| crystal | symmetry | method | direction-averaged linear expansion coefficient α_L(300 K) computed with the r2SCAN functional [10⁻⁶/K] |
|---|---|---|---|
| Al3TaC4 | P63/mmc, No. 194 | ML-r2SCAN, quasi-harmonic to first order | 6.7 |
| Co2NiB2 | Immm, No. 71 | ML-r2SCAN, quasi-harmonic to first order | 9.1 |
| WC | I41md, No. 109 | ML-r2SCAN, quasi-harmonic to first order | 3.4 |
| Si3Ni3Ag10Sb11 | P21/c, No. 14 | ML-r2SCAN, quasi-harmonic to first order | 15.5 |